# Approximate values from a learned model (not first-principles results)

When RbLiY2O4 (Cmcm) is calculated with ML-r2SCAN, the valence-band hole effective mass is 4.1 m_0.